Estimated by a model fitted to DFT

{"formula": "HfO2", "sg": "Pca21", "case": "complex of the W_Hf substitutional defect and one P atom in place of a host Hf atom at nearest-neighbour separation", "xc": "estimated HSE06", "remark": "shallow levels aren't counted", "thermodynamic charge transition level (-1/-2) from the valence band [eV]": 4.89}
{"formula": "4H-SiC", "sg": "P63mc", "case": "nearest-neighbor pair of substitutional titanium on the silicon sublattice and a bismuth atom occupying a silicon site", "xc": "estimated HSE06", "remark": "shallow levels aren't counted", "+1/-1 charge-state transition energy above the VBM [eV]": 2.33}